Surrogate-model predictions

Crystal, Theory, Remark, Work of separation [J/m²]
Be(0001) on Ti-ended Ti2GaC(0001) (211 MAX structure), surrogate r²SCAN+rVV10, "this method has passed no lab check, and failed one on pairs that react", 4.38
hexagonal Y₅Ge₃(10-10)/hexagonal NaO(10-10), surrogate r²SCAN+rVV10, this method failed a lab check: work of separation, 4.82
Pm-3m TmAu(110) on Pm-3m PbTiO3(110), surrogate r²SCAN+rVV10, this method failed a lab check: work of separation, 2.34
B2 YbIn(111)/orthorhombic PtGe(011), surrogate r²SCAN+rVV10, -, 2.18
Ni(001) on Si2N2O(010) (sinoite structure), surrogate r²SCAN+rVV10, this method failed its lab check, 2.63
monoclinic HgCdO₂(11-1)/tetragonal BaS₃(001), surrogate r²SCAN+rVV10, -, 0.52
cubic V₃Sn(110)/L12 PaIr₃(110), surrogate r²SCAN+rVV10, -, 6.58
Ia-3 Ho2O3(100) on Fm-3m BaS(100), surrogate r²SCAN+rVV10, -, 0.8
tetragonal Ba₃In₂O₆(001)/sulvanite-type Cu₃TaTe₄(100), surrogate r²SCAN+rVV10, -, 0.74
cubic SrHg(100)/tetragonal Th₂N₂Te(102), surrogate r²SCAN+rVV10, this method failed a lab check: work of separation, 0.89
H-phase Ti₂AlN(0001)/tetragonal ZrSiSe(001), surrogate r²SCAN+rVV10, -, 2.69
face-centered cubic Al(111)/tetragonal Pd₄Se(110), surrogate r²SCAN+rVV10, -, 4.29
C2/c LaNbO4(010) on P42/mnm TiO2(100), surrogate r²SCAN+rVV10, -, 0.58
Ga(010) on AlF3(11−20) (rhombohedral trifluoride structure), surrogate r²SCAN+rVV10, this method failed a lab check: a work of adhesion's change between two substrates, 0.26
P-3m1 PtSe2(0001) on Pm-3m LaB6(111), surrogate r²SCAN+rVV10, -, 0.67
tetragonal W₂B(211)/cubic CsAu(110), surrogate r²SCAN+rVV10, this method failed a lab check: work of separation, 1.46